Learned estimates of DFT results for known or invented materials (not first-principles results):

Crystal, Symmetry, Case, Functional, Remark, Result
Cs10Li21Ag14Sb15, #13, -, ML-GW (G0W0@r2SCAN), -, estimated E_gap 1.5 eV
Cu2HgGeTe2S2, #5, -, ML-r2SCAN+rVV10, without LO-TO splitting, highest-frequency Γ mode without LO–TO splitting 337 1/cm
In5SbTe4, #166, -, ML-DFT-r2SCAN, -, Drude plasma frequency calculated with r2SCAN 5.3 eV
ordered Sc0.25Al0.75N, #8, "substitutional Zr on the Sc site (Zr_Sc), defect formation energy minimized over growth conditions", ML-r2SCAN with HSE06 band edges, further charges may be stable, formation energy for EF in the middle of the band gap 0.2 eV
Ba, #229, isolated Fe solute atom, ML-DFT-r2SCAN, -, enthalpy of solution from the pure element 1.5 eV
LaMoN2, Pnma, "neutral N vacancy, N-rich", ML-DFT-r2SCAN, -, formation energy 2.1 eV
Hf2(CN2)N2, #164, -, ML-DFT-r2SCAN, -, bulk modulus B0 170 GPa
Ag2RuCl6, #2, -, ML-DFT-HSE06, -, estimated E_gap 1.3 eV
ReSbOF10, #65, -, ML-r2SCAN+rVV10, -, bulk modulus B0 17 GPa
Ba(NO2)2·H2O, #170, "N–Ba exchange defect, charge: 0", ML-DFT-r2SCAN, -, swap energy ΔE_swap for two nearby atoms 6.7 eV
Zn3Pt2In3, #63, -, ML-DFT-r2SCAN, -, ħω_p 5.6 eV
monolayer BiOCl/Fe(110) interface, -, -, ML-r2SCAN+rVV10, -, energy per unit area to separate the interface into unrelaxed slabs 0.6 J m⁻²
Ag2ZnSnTe4, I-42m, (101) surface, ML-r2SCAN+D4, -, surface formation energy 0.4 J m⁻²
Au4BrCl3, Cmm2, -, ML-r2SCAN+rVV10, -, formation energy from the elements -0.2 eV/atom
Ba2Pt4AgGa3, #115, -, ML-DFT-r2SCAN, -, formation energy from the elements -0.8 eV/atom
Zn2GeO4(TeO3), #4, substitutional Tm on the Zn site (Tm_Zn), ML-DFT-HSE06, further charges may be stable; 4f levels left out, (+/0) CTL above the VBM 3.3 eV
amorphous Fe46Co33Al14Zr7, -, -, ML-DFT-r2SCAN, a learned potential made the glass, mass density 7.3 g cm⁻³
non-crystalline In-Zn-O (cation ratio In:Zn = 95:5), -, -, ML-r2SCAN+rVV10, a learned potential made the glass, per-atom formation energy -1.8 eV/atom
VNi2Ga/ZnO(10-10) stack, -, -, ML-DFT-r2SCAN, -, interface energy 1.0 J m⁻²
Y2Te2O7, #13, -, ML-DFT-r2SCAN, -, formation energy from the elements -2.4 eV/atom
Y6FePd5, #65, (100) slab, ML-DFT-r2SCAN, -, WF 3.4 eV
"non-crystalline Zr–Ti–Mg–N (45 at.% Zr, 34 at.% Ti, 8 at.% Mg and 13 at.% N)", -, -, ML-DFT-r2SCAN, a learned potential made the glass; the modulus is about 15% above a fully relaxed glass's, modulus of elasticity 94 GPa
Nb6NiMn, I4/mmm, -, ML-DFT-r2SCAN, -, bulk modulus B0 166 GPa
Be2Si2SnSb4P, #6, "interstitial P (P_i) diffusion, path: the easiest", ML-r2SCAN+rVV10 on a learned potential's paths, -, migration barrier 0.7 eV